single-layer MoS2 contacted by Cd(10-10) / ML-r2SCAN+rVV10 with HSE06 band edges (remark: this method failed a lab check) / Schottky barrier height for electrons: 0.35 eV
Ir2ZnIn (P4/mmm) / ML-r2SCAN meta-GGA / enthalpy of formation: -0.18 eV atom⁻¹
C3H8O6P2Zn (P21/c) / ML-r2SCAN+rVV10 / effective mass (holes): 6.7 mₑ
Sr0.5Ca0.5TiO3/Sr0.5Pb0.5TiO3 on LaLuO3(001) / an ML model of a dielectric-dependent hybrid + spin-orbit coupling (remark: this method failed a lab check) / barrier height for holes going from Sr0.5Ca0.5TiO3 to Sr0.5Pb0.5TiO3: -0.45 eV
Zr6VCr (I4/mmm) / ML-r2SCAN meta-GGA / enthalpy of formation: 0.07 eV atom⁻¹
W2Si77C13H8 glass (at.%, mass density 2.580 g cm⁻³) / ML-r2SCAN meta-GGA (remark: a learned potential made the glass) / total dielectric constant (electronic + ionic): 18.3
BaMgPt2O6 (P-1), Al on Mg's site, in the growth that favours it most / ML-r2SCAN with HSE06 band edges (remark: further charges may be stable) / formation energy with the Fermi level at midgap: 1.21 eV
Y23Fe8SbO48 (P1), Y migration by the vacancy mechanism, charge: 2, path: the easiest / ML-HSE06 on a learned potential's paths / migration energy barrier: 2.53 eV
Sn-doped Pd at 550 K / ML-r2SCAN meta-GGA / ΔG_seg at grain boundaries: -0.25 eV
SiO2-TeO2-GeO2 glass (molar ratio 52:34:14) / ML-r2SCAN+rVV10 (remark: a learned potential made the glass) / mass density (ρ): 3.74 g/cm^3
SrNiYSbO6 (P-1) / ML-r2SCAN meta-GGA / shear modulus: 73 GPa
tantalum metal (Im-3m), dilute-limit In incorporation / ML-r2SCAN meta-GGA / enthalpy of dissolution of the solute from its elemental form: 0.12 eV
CrNi3(30-31) (P6_3/mmc) / ML-r2SCAN meta-GGA / work function: 4.67 eV
Im-3m Nb(100) on P-3m1 La2O2Se(0001) / ML-r2SCAN+rVV10 (remark: this method failed a lab check) / work of separation: 1.77 J m-2
Zr2ScN (Cmcm), (100) surface / ML-r2SCAN meta-GGA / surface energy γ: 1.74 J m-2
GaAsSb (6.25% Sb)–In0.4375Al0.5625As0.375P0.625 heterointerface, (001) orientation, at the in-plane lattice constant of Al0.75Ga0.25As / ML-HSE06 + spin-orbit coupling (remark: this method failed a lab check) / barrier height for electrons going from GaAs0.9375Sb0.0625 to In0.4375Al0.5625As0.375P0.625: 0.26 eV
LaAgOSe (P4/nmm) / ML-HSE06 hybrid DFT / enthalpy of formation: -2.14 eV atom⁻¹
Tl-doped Ni at 600 K / ML-r2SCAN meta-GGA / ΔG_seg at grain boundaries: -0.98 eV
Y6RhSe2(001) (Pnma) / ML-r2SCAN+rVV10 / work function: 3.10 eV
YAuRhPd (F-43m) / ML-r2SCAN meta-GGA / plasma frequency ω_p: 4.38 eV
BiGaO3–LaSc0.5Lu0.5O3 heterointerface, (001) orientation, at the in-plane lattice constant of KTa0.75Sb0.25O3 / an ML model of a dielectric-dependent hybrid + spin-orbit coupling (remark: this method failed a lab check) / barrier height for electrons going from BiGaO3 to LaSc0.5Lu0.5O3: 2.77 eV
a-SiO2/(Ce,Ca)O_x/a-HfO2 (Ce:Ca = 75:25 in the interlayer) / ML-r2SCAN meta-GGA (remark: a learned potential made the glass; this method failed a lab check; the HfO2 is largely crystalline) / ΔV_th: -0.546 V
Ga2AlSb3 (I-4m2), diffusion of interstitial antimony, path: the easiest / ML-HSE06 on a learned potential's paths / migration energy barrier: 0.45 eV
Zn2Si11Ge2SbAs7 (P222_1) / ML-r2SCAN meta-GGA / optical permittivity ε_opt: 12.3
SiGe (50% Ge)–SiGe (93.75% Ge) heterointerface, (110) orientation, at the in-plane lattice constant of Si0.5Ge0.5 / ML-HSE06 + spin-orbit coupling (remark: this method failed a lab check) / barrier height for holes going from Si0.5Ge0.5 to Si0.0625Ge0.9375: -0.46 eV
VIr on O-terminated diamond(001) / ML-r2SCAN with HSE06 band edges (remark: this method failed a lab check) / Schottky barrier height for electrons: 3.23 eV
AlGaN2(10-10)/PdZn interface / ML-r2SCAN with HSE06 band edges (remark: this method failed a lab check) / Schottky barrier height for electrons: 2.21 eV
C12H10Bi2O16 (P-1), (1-10) surface, from the bulk band edges / ML-HSE06 hybrid DFT / IP: 7.36 eV
Mg4InGaO7 (P6_3/mmc), diffusion of interstitial magnesium, ion charge: 2, path: the easiest / ML-r2SCAN on a learned potential's paths / migration energy barrier: 1.20 eV
KBiIrO6 (P-31c), at T = 300 K / ML-r2SCAN meta-GGA / isotopically pure κ_ph: 3.08 W m⁻¹ K⁻¹
MgBN (P4/nmm) / ML-HSE06 hybrid DFT / predicted energy gap: 0.00 eV
single-layer InSe contacted by Sc(10-10) / ML-r2SCAN+rVV10 with HSE06 band edges (remark: this method failed a lab check) / Schottky barrier height for electrons: 0.94 eV